Estimated by a model fitted to DFT

A nearest-neighbor As_{Zr}–Ag_{Hf} pair in Hf1 O4 Zr1 (No. 7) (ordered alloy) was studied in ML-predicted HSE06 hybrid DFT, where its binding energy E_b for Ag_{Hf}• + As_{Zr}• → (Ag_{Hf}-As_{Zr})•• (positive means attraction) equals 0.41 eV.
A nearest-neighbor Liᵢ–As_{O} pair in monoclinic HfO₂ (No. 14) was studied in ML-predicted HSE06 hybrid DFT (remark: shallow levels aren't counted), where its transition level (0/2-) below E_c equals 0.19 eV.
Hf on Al's site next to interstitial Cu in theta-Al2O3 (C2/m) was studied in estimated HSE06 hybrid DFT, where its binding energy E_b for Hf_{Al}′ + Cuᵢ′ → (Hf_{Al}-Cuᵢ)′′ (positive means attraction) equals 0.84 eV.
Within surrogate HSE06 hybrid DFT, Li on Al's site next to Sn on Al's site in wurtzite AlN (P63mc) (remark: shallow levels aren't counted) is found to have a donor level (+/0) above E_v of 0.67 eV.
A substitutional vanadium impurity at the Si site next to a substitutional Ga impurity at the Si site in 4H-SiC was studied in estimated HSE06 hybrid DFT, where its binding energy E_b for Fermi energy at the valence band edge (positive means attraction) equals 0.39 eV.
Within ML-estimated HSE06 hybrid DFT, Ca on B's site next to Cd on B's site in h-BN (P63/mmc) is found to have a binding energy E_b for neutral defects (positive means attraction) of 1.59 eV.
A nearest-neighbor Nb_{Cu}–La_{Cu} pair in Cu2 O1 (No. 224) was studied in ML-HSE06 hybrid DFT, where its binding energy E_b for La_{Cu}× + Nb_{Cu}× → (La_{Cu}-Nb_{Cu})× (positive means attraction) equals 0.49 eV.
A nearest-neighbor Oᵢ–Kᵢ pair in quartz (SiO₂) (No. 154) was studied in ML-estimated HSE06 hybrid DFT, where its binding energy E_b for Kᵢ• + Oᵢ′ → (Kᵢ-Oᵢ)× (positive means attraction) equals 1.7 eV.
A pair made of a Li-on-Zn substitution and a K-on-Zn substitution in InGaZnO4 (P2/m, no. 10) (ordered arrangement of the alloy atoms) was studied in surrogate HSE06 hybrid DFT, where its binding energy E_b for Fermi energy at mid-gap (positive means attraction) equals -0.22 eV.
A nearest-neighbor Zn_{Ga}–Cu_{Ga} pair in monoclinic Ga₂O₃ was studied in ML-estimated HSE06 hybrid DFT, where its binding energy E_b for Cu_{Ga}• + Zn_{Ga}• → (Cu_{Ga}-Zn_{Ga})•• (positive means attraction) equals 0.23 eV.
Interstitial Li next to interstitial vanadium (V, which isn't a vacancy) in diamond cubic Si (Fd-3m) was studied in ML-HSE06 hybrid DFT, where its binding energy E_b for neutral defects (positive means attraction) equals 0.65 eV.
Cu on Zr's site next to interstitial Co in monoclinic ZrO2 (P21/c) was studied in ML-predicted HSE06 hybrid DFT, where its binding energy E_b for neutral defects (positive means attraction) equals 5.77 eV.
Within ML-estimated HSE06 hybrid DFT, interstitial Na next to interstitial vanadium (V, which isn't a vacancy) in β-Si3N4 (P63/m) (remark: shallow levels aren't counted) is found to have a triple donor level (3+/2+) above E_v of 1.58 eV.
A nearest-neighbor Beᵢ–Sn_{Ge} pair in alpha-Ge was studied in ML-estimated HSE06 hybrid DFT, where its binding energy E_b for neutral defects (positive means attraction) equals 0.16 eV.
Mo migration by the interstitial mechanism in BeO (P63mc) (wurtzite, charge +2) was studied in ML-predicted r2SCAN meta-GGA, where its migration barrier equals 2.03 eV.
Within ML-estimated HSE06 hybrid DFT, a nearest-neighbor In_{Ti}–I_{O} pair in anatase TiO₂ (No. 141) (remark: shallow levels aren't counted) is found to have a transition level (4+/2+) below E_c of 2.76 eV.
A nearest-neighbor Feᵢ–I_{O} pair in rutile GeO₂ (No. 136) was studied in ML-HSE06 hybrid DFT, where its binding energy E_b for I_{O}•• + Feᵢ••• → (I_{O}-Feᵢ)••••• (positive means attraction) equals -1.44 eV.
Within estimated HSE06 hybrid DFT, Cd on Si's site next to Ga on Si's site in Si2N2O (Cmc21) is found to have a binding energy E_b for neutral defects (positive means attraction) of 0.65 eV.
A nearest-neighbor Kᵢ–V_{As} pair in zinc-blende GaAs was studied in ML-predicted HSE06 hybrid DFT (remark: shallow levels aren't counted), where its transition level (2+/0) above E_v equals 0.52 eV.
A nearest-neighbor Ti_{Mg}–Cu_{Mg} pair in B1 MgO was studied in ML-predicted HSE06 hybrid DFT (remark: shallow levels aren't counted), where its double donor level (2+/+) above E_v equals 2.67 eV.
Within surrogate HSE06 hybrid DFT, a nearest-neighbor Liᵢ–As_{O} pair in hexagonal La₂O₃ (No. 164) (remark: shallow levels aren't counted) is found to have a transition level (4+/2+) above E_v of 1.99 eV.
Diffusion of the S_{F}-V_{F} complex in orthorhombic YF₃ (2+ charge state) was studied in ML-estimated HSE06 hybrid DFT, where its migration barrier equals 0.91 eV.
Within ML-HSE06 hybrid DFT, a nearest-neighbor P_{Sr}–C_{Ti} pair in tetragonal SrTiO₃ (No. 140) is found to have a binding energy E_b for C_{Ti}× + P_{Sr}′ → (C_{Ti}-P_{Sr})′ (positive means attraction) of 0.63 eV.
Sc on C's site next to interstitial C in C (Fd-3m) was studied in ML-estimated HSE06 hybrid DFT (remark: shallow levels aren't counted), where its donor level (+/0) below E_c equals 3.57 eV.
Mo on Sc's site next to interstitial vanadium (V, which isn't a vacancy) in cubic Sc2O3 (Ia-3) was studied in surrogate HSE06 hybrid DFT (remark: shallow levels aren't counted), where its transition level (5+/4+) above E_v equals 1.63 eV.
Within ML-HSE06 hybrid DFT, N on P's site next to interstitial Li in zinc-blende InP (F-43m) is found to have a binding energy E_b for Fermi energy at the conduction band edge (positive means attraction) of 0 eV.
A nearest-neighbor Mg_{Sn}–As_{O} pair in rutile SnO₂ (No. 136) was studied in surrogate HSE06 hybrid DFT (remark: shallow levels aren't counted), where its double acceptor level (-/2-) below E_c equals 0.02 eV.
A vanadium interstitial defect next to a Ge self-interstitial in zinc-blende SiGe (ordered alloy) was studied in surrogate HSE06 hybrid DFT, where its binding energy E_b for Geᵢ• + vanadiumᵢ• → (Geᵢ-vanadiumᵢ)•• (positive means attraction) equals 0.74 eV.
Re migration by the vacancy mechanism in ZnTe (F-43m) (zinc-blende, on Zn's site, paired with a vacancy of Zn, charge 0) was studied in ML-estimated r2SCAN meta-GGA, where its migration barrier equals 1.82 eV.